Within ML-r²SCAN, GeNb2Mo2S8 in P21/c, monoclinic is found to have a static permittivity of 19.0.

BaSrCaWO6 in P222, orthorhombic was studied in ML-r²SCAN, where its static permittivity equals 23.7.

SrGeNpO6 in P-31c, trigonal was studied in ML-r2SCAN and HSE06, where its static permittivity equals 11.8.

ZnAl2SnN4 in Pc was studied in ML-r²SCAN, where its static permittivity equals 9.5.

Ra2Pa2O7 in Fd-3m was studied in ML-r²SCAN, where its static permittivity equals 21.7.

CaTiGe2O7 in C2, monoclinic was studied in ML-r²SCAN, where its static permittivity equals 19.1.

Within ML-HSE, C7H8N2O in P21, monoclinic is found to have a static permittivity of 3.83.

CdGeAs2 in I-42d, tetragonal was studied in ML-r²SCAN, where its static permittivity equals 17.4.

Ca3Mn2Sb3O12 in I41/a, tetragonal was studied in ML-r2SCAN+U and PBEsol+U, where its static permittivity equals 14.6.

TiZn4Ge4PbO16 in Cmc21, orthorhombic was studied in ML-r2SCAN and PBEsol+U, where its static permittivity equals 16.6.

SrZnOSe in Pnma, orthorhombic was studied in ML-r2SCAN, with HSE06's ε∞, where its static permittivity equals 10.6.

Sr5(BO3)3Cl in C2221, orthorhombic was studied in ML-r²SCAN, where its static permittivity equals 9.9.

Sr2HfO4 in P42/ncm, tetragonal was studied in ML-r²SCAN, where its static permittivity equals 22.2.

Ca16Ta8V7FeO48 in Cm was studied in ML-r2SCAN+U and PBEsol+U, where its static permittivity equals 30.1.

Sr2InTaO6 in P21/c was studied in ML-r²SCAN, where its static permittivity equals 22.3.

BeSiAs2 in I-42d, tetragonal was studied in ML-HSEsol, where its static permittivity equals 10.1.